Surrogate-model predictions

Task: estimate the surrogate HSE result for a pair made of a vacant N site and a vacant O site in sinoite (Si2N2O).
Answer: binding energy (positive if they attract) (v_N(-1) + v_O(-1) → v_N–v_O(-2)) 0.77 eV

Q: What does ML-estimated HSE give for Br on N's site next to Ti on B's site in h-BN (P63/mmc)?
A: The binding energy (positive if they attract) (Fermi level at the valence band's top) is -0.95 eV.

Q: What does estimated HSE give for a pair made of a substitutional Se impurity at the O site and a substitutional Zr impurity at the Zn site in InGaZnO4 (P2/m) (an ordered alloy) (remark: shallow levels aren't counted)?
A: The transition level above valence band (+4/+2) is 0.36 eV.

Q: What does ML-HSE give for a pair made of a substitutional O impurity at the C site and Co at an interstitial site in 3C-SiC (F-43m) (remark: shallow levels aren't counted)?
A: The transition level above valence band (+3/+2) is 0.73 eV.